| Formula | Functional | Remark | Barrier height ΦBn [eV] |
|---|---|---|---|
| interface between ZrAl3 and AlN(0001) | ML-r2SCAN with HSE06 band edges | this method failed a lab check | 2.57 |